Predictions of a model fitted to DFT for possibly hypothetical materials

ML-r²SCAN+rVV10 with HSE06 band edges predicts that the tetragonal Hf5Te4(100)/tetragonal Ga2AsP(100) [zincblende (110)] interface, coincidence cell 2 (remark: this method failed a lab check) has a φ_Bp of 0.73 eV.